Crystal; Symmetry; Method; Lowest energy among non-FM spin configurations, referenced to FM [meV per magnetic atom]
LiCuFeSnTe₄; I4̄; ML-r2SCAN+U; -24